Surrogate-model predictions

1. Pt(110) grown on hexagonal CdS(11-20): surrogate r²SCAN+rVV10 (remark: this method failed a lab check: work of separation) work per unit area to separate the interface into two free surfaces 1.94 J/m2
2. BiTi8O7(010) grown on AgScSe2(10-12): surrogate r²SCAN+rVV10 (remark: this method failed a lab check: work of separation) work per unit area to separate the interface into two free surfaces 1.1 J/m2
3. Pm-3m NiAl(111) on I41/amd TbVO4(100): surrogate r²SCAN+rVV10 (remark: this method failed a lab check: work of separation) work per unit area to separate the interface into two free surfaces 1.71 J/m2
4. P-4m2 HgCdTe2(100) [zincblende (110)] on Cmcm YBO3(100): surrogate r²SCAN+rVV10 work per unit area to separate the interface into two free surfaces 0.85 J/m2
5. Im-3m Ta(100) on P4/nmm LaOF(001): surrogate r²SCAN+rVV10 (remark: this method failed a lab check: work of separation) work per unit area to separate the interface into two free surfaces 1.37 J/m2
6. Fe(110) grown on RbBr(100): surrogate r²SCAN+rVV10 (remark: this method failed a lab check: work of separation) work per unit area to separate the interface into two free surfaces 0.27 J/m2
7. I4/mcm Fe2B(001) on Fm-3m MnS(100): surrogate r²SCAN+rVV10 (remark: this method failed a lab check: work of separation) work per unit area to separate the interface into two free surfaces 2.11 J/m2
8. TmAu(110) grown on V3Sn(110): surrogate r²SCAN+rVV10 work per unit area to separate the interface into two free surfaces 3.33 J/m2
9. TiO2(101) (I41/amd) grown on Na3OCl(110): surrogate r²SCAN+rVV10 work per unit area to separate the interface into two free surfaces 0.97 J/m2
10. Fm-3m PbS(110) on P63/m Ba4Ta2O9(0001): surrogate r²SCAN+rVV10 work per unit area to separate the interface into two free surfaces 0.74 J/m2
11. Zr3Te(101) grown on Pt2Si(112): surrogate r²SCAN+rVV10 work per unit area to separate the interface into two free surfaces 3.3 J/m2
12. Ru7B3(0001) grown on HfGe2(010): surrogate r²SCAN+rVV10 work per unit area to separate the interface into two free surfaces 4.32 J/m2